Surrogate-model predictions

Crystal	Functional	Work of separation [J m-2]
film of hexagonal WSe2(0001) on β-KBiS2(11-20)	ML-estimated r2SCAN+rVV10	0.3